# Estimates from a network trained on simulations for materials that may not exist (not calculations)

Calculations on Li₄MoW₃O₁₂ [P1] with ML-r2SCAN+U shifted to the HSE06 gap yield a direct-transition absorption onset at α = 10 × 10⁴ cm⁻¹ of 1.93 eV.
Calculations on ZnGa2TeS3 [P21] with ML-r2SCAN shifted to the HSE06 gap yield a direct-transition absorption onset at α = 10 × 10⁴ cm⁻¹ of 3.59 eV.
With ML-r2SCAN+rVV10 shifted to the HSE06 gap, we obtain for Ge(SH)₂S [Imm2] a direct-transition absorption onset at α = 10 × 10⁴ cm⁻¹ of 3.70 eV.
With ML-r2SCAN+U shifted to the HSE06 gap, we obtain for Ba5In8Co4O21 [I4/m] a direct-transition absorption onset at α = 10 × 10⁴ cm⁻¹ of 4.42 eV.